Values estimated by a neural network (not first-principles results).

Y2Ni4Ge3S (P4mm, No. 99) by ML-r²SCAN => B0 123 GPa
NbV5Cr4O15 (Imm2, No. 44) by ML-r2SCAN+U => B0 207 GPa
La6Bi2C3Br9N9 (P-1, No. 2) by ML-r2SCAN+rVV10 => B0 37 GPa
Sr4BiV6MoO22 (P1, No. 1) by ML-r²SCAN => B0 77 GPa
Y3AgSiSe7 (P63, No. 173) by ML-r2SCAN+rVV10 => B0 62 GPa
In4Bi3Sb (P4mm, No. 99) by ML-r2SCAN+rVV10 => B0 38 GPa
InGa25N4 (R-3m) by ML-r²SCAN => B0 76 GPa
CsCaBi (P4/nmm, No. 129) by ML-r²SCAN => B0 16 GPa
YbCd7Al4As4O8 (R3m) by ML-r2SCAN+rVV10 => B0 92 GPa
AcLuO3 (Cm, No. 8) by ML-r²SCAN => B0 135 GPa
Y3AlSn3 (C2/m, No. 12) by ML-r2SCAN+rVV10 => B0 72 GPa
K2MgZr2S6 (C2/m, No. 12) by ML-r2SCAN+rVV10 => B0 42 GPa
PtAgBi2 (P-3m1, No. 164) by ML-r2SCAN+rVV10 => B0 92 GPa
Co7Zn (I4/mmm, No. 139) by ML-r²SCAN => B0 193 GPa
ZnLuF5 (C2/c) by ML-r²SCAN => B0 99 GPa
Ba2SiP4 (I-42d, No. 122) by ML-r2SCAN+rVV10 => B0 51 GPa